fcc Al(110)/tetragonal InGaAs₂(100) [zincblende (110)] contact / ML-r2SCAN+rVV10 with HSE06 band edges (remark: this method failed a lab check) / electron barrier: 0.1 eV
fcc Ag(111)/trigonal GaPO₄(0001) contact / ML-r2SCAN+rVV10 with HSE06 band edges (remark: this method failed a lab check) / electron barrier: 2.8 eV
hexagonal Ta₄AlC₃(0001)/monoclinic SrGa₄O₇(110) contact / ML-r2SCAN+rVV10 with HSE06 band edges (remark: this method failed a lab check) / electron barrier: 0.2 eV
tetragonal NbP(101)/rock-salt KI(100) contact / ML-r2SCAN+rVV10 with HSE06 band edges (remark: this method failed a lab check) / electron barrier: 1.5 eV
cubic LaB₆(111)/cubic IrP₃(110) contact / ML-r2SCAN+rVV10 with HSE06 band edges (remark: this method failed a lab check) / electron barrier: 1.0 eV
trigonal NiTe₂(0001)/tetragonal Ag₂BaGeS₄(100) contact / ML-r2SCAN+rVV10 with HSE06 band edges (remark: this method failed a lab check) / electron barrier: 1.0 eV
hexagonal MgB₂(101̄0)/β-ZrMo₂O₈(201̄) contact / ML-r2SCAN+rVV10 with HSE06 band edges (remark: this method failed a lab check) / electron barrier: 0.4 eV
R-3c Ni3C(10-14) on F-43m GaAs(110) / ML-r2SCAN+rVV10 with HSE06 band edges (remark: this method failed a lab check) / electron barrier: 0.7 eV
δ-Ni₂Si(101)/cubic KCl(100) contact, fit 2 / ML-r2SCAN+rVV10 with HSE06 band edges (remark: this method failed a lab check) / electron barrier: 2.7 eV
P63/mmc WB2(0001) on R-3m RbPrSe2(10-14) / ML-r2SCAN+rVV10 with HSE06 band edges (remark: this method failed a lab check; 4f levels left out) / electron barrier: 0.4 eV
tetragonal Ti₅Se₄(100)/orthorhombic SrCaSi(001) contact / ML-r2SCAN+rVV10 with HSE06 band edges (remark: this method failed a lab check) / electron barrier: 0.6 eV
1T-PtTe₂(0001)/rhombohedral GeTe(112̄0) contact / ML-r2SCAN+rVV10 with HSE06 band edges (remark: this method failed a lab check) / electron barrier: 0.5 eV
B2 HoRh(100)/cubic CdTe(100) contact / ML-r2SCAN+rVV10 with HSE06 band edges (remark: this method failed a lab check; 4f levels left out) / electron barrier: 0.4 eV
R-3m Bi4Se3(0001) on Pnma SnS(100) / ML-r2SCAN+rVV10 with HSE06 band edges (remark: this method failed a lab check) / electron barrier: 0.8 eV
hexagonal Ho(101̄1)/orthorhombic Sr₂Sn(001) contact / ML-r2SCAN+rVV10 with HSE06 band edges (remark: this method failed a lab check; 4f levels left out) / electron barrier: 0.2 eV
cubic ScAl₃(100)/cubic CdTe(100) contact / ML-r2SCAN+rVV10 with HSE06 band edges (remark: this method failed a lab check) / electron barrier: 0.4 eV
tetragonal YSi₂(101)/α-B₆O(011̄2) contact / ML-r2SCAN+rVV10 with HSE06 band edges (remark: this method failed a lab check) / electron barrier: 1.1 eV
delafossite PtCoO₂(011̄2)/hexagonal Al₅C₃N(0001) contact / ML-r2SCAN+rVV10 with HSE06 band edges (remark: this method failed a lab check) / electron barrier: 1.3 eV
α-Pt₂Si(100)/6H SiC(101̄0) contact / ML-r2SCAN+rVV10 with HSE06 band edges (remark: this method failed a lab check) / electron barrier: 1.7 eV
Pm-3m HfRu(100) on I4/mmm K2MgH4(001) / ML-r2SCAN+rVV10 with HSE06 band edges (remark: this method failed a lab check) / electron barrier: 0.8 eV
β-W(100)/triclinic CaGe₂O₅(101̄) contact / ML-r2SCAN+rVV10 with HSE06 band edges (remark: this method failed a lab check) / electron barrier: 1.0 eV
Pmmn TaNi3(100) on Fm-3m HgF2(111) / ML-r2SCAN+rVV10 with HSE06 band edges (remark: this method failed a lab check) / electron barrier: -0.2 eV
hexagonal SrPd₅(0001)/cubic CaS(100) contact / ML-r2SCAN+rVV10 with HSE06 band edges (remark: this method failed a lab check) / electron barrier: 1.3 eV
tetragonal TaO₂(100)/tetragonal CdSnAs₂(110) contact / ML-r2SCAN+rVV10 with HSE06 band edges (remark: this method failed a lab check) / electron barrier: -0.4 eV
L12 ThRh₃(111)/tetragonal BaCu₂O₂(100) contact / ML-r2SCAN+rVV10 with HSE06 band edges (remark: this method failed a lab check) / electron barrier: 0.7 eV
hexagonal Pd₂Si(101̄0)/fergusonite GdNbO₄(110) contact / ML-r2SCAN+rVV10 with HSE06 band edges (remark: this method failed a lab check; 4f levels left out) / electron barrier: 1.8 eV
fcc Au(100)/orthorhombic GeS(100) contact / ML-r2SCAN+rVV10 with HSE06 band edges (remark: this method failed a lab check) / electron barrier: 0.9 eV
trigonal Co₂AlSi₂(112̄0)/cubic CdSe(110) contact / ML-r2SCAN+rVV10 with HSE06 band edges (remark: this method failed a lab check) / electron barrier: -0.3 eV
orthorhombic W₂C(101)/tetragonal PdS(001) contact / ML-r2SCAN+rVV10 with HSE06 band edges (remark: this method failed a lab check) / electron barrier: -0.1 eV
tetragonal Ti₃Ge(110)/orthorhombic SrHfO₃(001) contact / ML-r2SCAN+rVV10 with HSE06 band edges (remark: this method failed a lab check) / electron barrier: 1.1 eV
C15 YRh₂(100)/tetragonal Zr₃GeO₈(101) contact / ML-r2SCAN+rVV10 with HSE06 band edges (remark: this method failed a lab check) / electron barrier: 1.6 eV
fcc Co(111)/fluorite CaF₂(111) contact / ML-r2SCAN+rVV10 with HSE06 band edges (remark: this method failed a lab check) / electron barrier: 3.6 eV